These calculated values have been blurred a little, so none is exact.

Turning to Sb_i diffusion in InGaZnO4 (P2/m, ordered crystalline, q = +3) (remark: In r2SCAN a form with the displaced host atom further from the guest, or the host further rearranged, lies up to 0.3 eV below the lowest compact form), the approximate r2SCAN ΔE_m ([0 1 0] direction) amounts to about 1.54 eV.
Evaluating the ΔE_m ([0 0 1] direction) for Mg_i diffusion in TiO2 (P4_2/mnm, rutile, q = +2) with approximate r2SCAN gives 0.71 eV.
Estimated migration barrier for 3D percolation for B_i diffusion in Cu2O (Pn-3m, cuprite, q = -1) (remark: The program warned of excitonic_instability at the lowest form or on the highest hop, so an electronic state may not be the lowest; The lowest form's or the saddle's largest moves, in the smaller cell and then in HSE06, add up to over 0.8 Å, so HSE06's value is less sure) (approximate r2SCAN): 1.67 eV.
System: the selenium–vacancy pair moving on the silicon sublattice in SiC (P6_3mc, 4H, q = +1, unpaired electrons: 1); functional: approximate HSE06; E_m in the (0 0 1) plane: about 6.46 eV.
According to approximate r2SCAN, the migration barrier for 3D percolation for Si_i diffusion in InP (F-43m, zinc-blende, q = +2) equals about 1.35 eV.
Based on approximate HSE06, the E_m in the (0 0 1) plane for Br_i diffusion in GaN (P6_3mc, wurtzite, q = +1) (remark: In r2SCAN a form with the displaced host atom further from the guest, or the host further rearranged, lies up to 0.2 eV below the lowest compact form) is estimated at about 1.20 eV.
Method: approximate r2SCAN; property: E_m in the (1 0 0) plane; structure: F_i diffusion in HfO2 (P2_1/c, monoclinic, q = +1) (remark: The r2SCAN search in 96 sites also met a path whose top is at only about 1.8 eV; At the highest saddle the closed shell isn't the lowest electronic state; If the spin changes on the way, to 2 unpaired electrons, the barrier in r2SCAN could be as low as 1.86 eV; If the spin changes on the way, to 2 unpaired electrons, the barrier in HSE06 could be as low as 2.31 eV); value: 2.45 eV.
Based on approximate r2SCAN, the migration barrier for 3D percolation for S_i diffusion in GaSb (F-43m, zinc-blende, q = 0) (remark: The final single points moved r2SCAN's barrier by -0.23 eV, so it depends on the k-points, or on which electronic state a run finds) is estimated at about 0.83 eV.
Our approximate r2SCAN estimate of the migration barrier for 3D percolation for Ga migration by the vacancy mechanism in Al2O3 (R-3c, corundum, on Al's site, paired with a vacancy of Al, charge -3) is about 2.42 eV.
